ML-r²SCAN predicts that (ZnO)<sub>0.693</sub>(P<sub>2</sub>O<sub>5</sub>)<sub>0.307</sub> glass (remark: a learned potential made the glass) has a static relative permittivity of 7.8.

ML-r²SCAN gives Ti<sub>0.39</sub>Mg<sub>0.33</sub>Hf<sub>0.2</sub>Al<sub>0.08</sub>O<sub>0.92</sub>N<sub>0.47</sub> glass (remark: a learned potential made the glass) a static relative permittivity of 20.9.